Compound & Functional & Remark & Work of separation W_sep [J/m²] \\
\hline
La(111)–orthorhombic perovskite-structured CaZrO3(001) interface & ML-r²SCAN+rVV10 & this method failed a lab check & 1.51 \\
Na(110)–β-NaFeO2-structured LiGaO2(010) interface & ML-r²SCAN+rVV10 & this method failed a lab check & 0.95 \\
CuPd(110)–rutile-structured SnO2(101) interface & ML-r²SCAN+rVV10 & this method failed a lab check & 1.78 \\
Pd(001)–Fe2P-structured Pd2Si(0001) interface & ML-r²SCAN+rVV10 & this method failed a lab check & 3.54 \\
Li(110)–Si3N4(0001) (β-silicon nitride type) interface & ML-r²SCAN+rVV10 & this method failed a lab check & 2.11 \\
TiAl(101)–olivine-structured Mg2SiO4(100) interface & ML-r²SCAN+rVV10 & this method failed a lab check & 1.11 \\
Y(0001)–WC-ended ζ-Fe2N-structured W2C(110) interface & ML-r²SCAN+rVV10 & this method failed a lab check & 3.94 \\
Ga(010) on B-ended W2B(001) (CuAl2 structure) & ML-r²SCAN+rVV10 & this method failed a lab check & 2.55 \\